Machine-learning estimates, not calculations

formula  theory  work per unit area to separate the interface into two free surfaces [J m⁻²]
I4/mcm Hf2Si(001) on P4/mmm Ba2Nb5O9(001)  ML-r2SCAN+rVV10  2.93